Estimates from a network trained on simulations for possibly hypothetical materials (not simulated directly).

| Compound | Theory | Remark | Static relative permittivity εr |
|---|---|---|---|
| non-crystalline silicon-carbon-nitrogen (50 at.% Si, 21 at.% C and 29 at.% N, 2.580 g/cc) | ML-r²SCAN | a learned potential made the glass | 11 |
| non-crystalline Si-B-Zr-Sr-O-N (cation ratio Si:B:Zr:Sr = 40:31:18:11, N/(N+O) = 0.44) | ML-r²SCAN | a learned potential made the glass | 10 |
| non-crystalline Bi–Ge–As–Se (14 at.% Bi, 14 at.% Ge, 21 at.% As and 51 at.% Se) | ML-r²SCAN | a learned potential made the glass | 15 |
| non-crystalline Hf₀.₅B₀.₃₇Y₀.₁₃Ox | ML-r²SCAN | a learned potential made the glass | 13 |
| non-crystalline Ge₀.₅₅Sc₀.₂₃Bi₀.₁₃Al₀.₀₉Ox | ML-r²SCAN | a learned potential made the glass | 11 |
| non-crystalline In₀.₄₆Zn₀.₄₁Hf₀.₀₈Sn₀.₀₅Ox | ML-r²SCAN | a learned potential made the glass | 16 |
| non-crystalline Si₀.₆₁Ti₀.₂₇B₀.₁₂Ox | ML-r²SCAN | a learned potential made the glass | 5.9 |
| non-crystalline Al₀.₇₁Zn₀.₁₆B₀.₁₃Ox | ML-r²SCAN | a learned potential made the glass | 8 |
| non-crystalline SrCaOx (Sr:Ca = 58:42) | ML-r²SCAN | a learned potential made the glass | 14 |
| non-crystalline Zn₀.₅₇B₀.₄₃Ox | ML-r²SCAN | a learned potential made the glass | 9 |
| non-crystalline Si-Y-B-O-N (cation ratio Si:Y:B = 82:16:2, N/(N+O) = 0.16) | ML-r²SCAN | a learned potential made the glass | 6.5 |
| non-crystalline Sr₀.₃₉Hf₀.₃₁Ta₀.₃Ox | ML-r²SCAN | a learned potential made the glass | 15 |
| non-crystalline Al₀.₆La₀.₂₁Hf₀.₁₉Ox | ML-r²SCAN | a learned potential made the glass | 14 |
| non-crystalline Ge–As–S (24 at.% Ge, 46 at.% As and 30 at.% S) | ML-r²SCAN | a learned potential made the glass | 13 |
| non-crystalline Hf–Te–Se (46 at.% Hf, 17 at.% Te and 37 at.% Se) | ML-r²SCAN | a learned potential made the glass | 19 |
| non-crystalline silicon-tellurium-sulfur (30 at.% Si, 30 at.% Te and 40 at.% S) | ML-r²SCAN | a learned potential made the glass | 6.9 |
| non-crystalline HfGaOx (Hf:Ga = 81:19) | ML-r²SCAN | a learned potential made the glass | 18 |
| amorphous Cu52N48 at 2.618 g/cm³ | ML-r²SCAN | a learned potential made the glass | 17 |
| non-crystalline Ge–Sb–Te–S (9 at.% Ge, 4 at.% Sb, 44 at.% Te and 43 at.% S) | ML-r²SCAN | a learned potential made the glass | 19 |
| amorphous Si56Zn37Mg7 oxide | ML-r²SCAN | a learned potential made the glass | 6.8 |
| non-crystalline Ta₀.₅₂Ti₀.₃₇Si₀.₁₁Ox | ML-r²SCAN | a learned potential made the glass | 19 |
| amorphous Si37Ba34P29 oxynitride with 22% N | ML-r²SCAN | a learned potential made the glass | 9 |
| amorphous Zn89Sn6Ta5 oxide | ML-r²SCAN | a learned potential made the glass | 14 |
| amorphous Ge21In17Si9Te53 | ML-r²SCAN | a learned potential made the glass | 23 |
| amorphous Mg67B33 oxide | ML-r²SCAN | a learned potential made the glass | 8 |
| non-crystalline Zr₀.₆Pb₀.₃₅Ba₀.₀₅Ox | ML-r²SCAN | a learned potential made the glass | 22 |
| amorphous Ta13Sn10Se41Ga36 | ML-r²SCAN | a learned potential made the glass | 19 |
| non-crystalline Hf₀.₆₁Al₀.₃Ta₀.₀₉Ox | ML-r²SCAN | a learned potential made the glass | 16 |
| amorphous Ge32Te46Se13S9 | ML-r²SCAN | a learned potential made the glass | 19 |
| non-crystalline Si–Sb–Te–Se (12 at.% Si, 6 at.% Sb, 8 at.% Te and 74 at.% Se) | ML-r²SCAN | a learned potential made the glass | 11 |
| amorphous Ta49Hf27Al24 oxide | ML-r²SCAN | a learned potential made the glass | 16 |
| non-crystalline Hf–Se (5 at.% Hf and 95 at.% Se) | ML-r²SCAN | a learned potential made the glass | 9 |